1. non-crystalline La₀.₄₄Ti₀.₃₆Ta₀.₂Ox: ML-r²SCAN+rVV10 (remark: a learned potential made the glass) ΔE_form -3.52 eV per atom
2. non-crystalline silicon-nitrogen (52 at.% Si and 48 at.% N, mass density 2.608 g cm⁻³): ML-r²SCAN+rVV10 (remark: a learned potential made the glass) ΔE_form -0.79 eV per atom
3. a-Fe₀.₆₄B₀.₂₉Zr₀.₀₇: ML-DFT (r2SCAN) (remark: a learned potential made the glass) ΔE_form -0.06 eV per atom
4. non-crystalline Si₀.₆₂Ge₀.₃₅P₀.₀₃Ox: ML-r²SCAN+rVV10 (remark: a learned potential made the glass) ΔE_form -2.51 eV per atom
5. amorphous Ta73Co27 oxynitride with 57% N: ML-r²SCAN+rVV10 (remark: a learned potential made the glass) ΔE_form -1.80 eV per atom
6. non-crystalline Si₀.₆₄P₀.₁₉Hf₀.₁₇Ox: ML-r²SCAN+rVV10 (remark: a learned potential made the glass) ΔE_form -2.95 eV per atom
7. non-crystalline Te₀.₅₅Sb₀.₂₉In₀.₁Li₀.₀₆: ML-r²SCAN+rVV10 (remark: a learned potential made the glass) ΔE_form -0.13 eV per atom
8. amorphous Ge28As35Sb13Hf24: ML-r²SCAN+rVV10 (remark: a learned potential made the glass) ΔE_form -0.32 eV per atom
9. a-Zr₀.₆₄Pt₀.₂₉Ta₀.₀₇: ML-DFT (r2SCAN) (remark: a learned potential made the glass) ΔE_form -0.57 eV per atom
10. non-crystalline zinc gallium indium oxide (Ga/(Zn+Ga+In) = 0.4, In/(Zn+Ga+In) = 0.17): ML-r²SCAN+rVV10 (remark: a learned potential made the glass) ΔE_form -1.79 eV per atom
11. non-crystalline Y₀.₆₄Ba₀.₃₆Ox: ML-r²SCAN+rVV10 (remark: a learned potential made the glass) ΔE_form -3.50 eV per atom
12. amorphous Sn53Ga29Ta14In4 oxide: ML-r²SCAN+rVV10 (remark: a learned potential made the glass) ΔE_form -2.01 eV per atom